1. tetragonal La$_8$GeAs$_5$ (I-4): ML-r²SCAN+rVV10 small-sphere absorption in water over the 400–700 nm range 12.1 μm²/μm³
2. tetragonal Pd$_2$AuCa (P4/mmm): ML-DFT-r2SCAN small-sphere absorption in water over the 400–700 nm range 18.5 μm²/μm³
3. rhombohedral LaCo$_5$Mn$_2$ (R-3m): ML-DFT-r2SCAN small-sphere absorption in water over the 400–700 nm range 14.7 μm²/μm³
4. GaPtS (P213): ML-DFT-r2SCAN small-sphere absorption in water over the 400–700 nm range 11.7 μm²/μm³
5. hexagonal Sc$_3$Pd$_2$Zn$_3$Ge (P-62m): ML-DFT-r2SCAN small-sphere absorption in water over the 400–700 nm range 16.9 μm²/μm³
6. tetragonal Fe$_6$Ga$_2$N (P4/mmm): ML-DFT-r2SCAN small-sphere absorption in water over the 400–700 nm range 14.8 μm²/μm³
7. rhombohedral TiNbC (R-3m): ML-DFT-r2SCAN small-sphere absorption in water over the 400–700 nm range 13.3 μm²/μm³
8. Mg6Au5Ge (Cmmm): ML-DFT-r2SCAN small-sphere absorption in water over the 400–700 nm range 10.0 μm²/μm³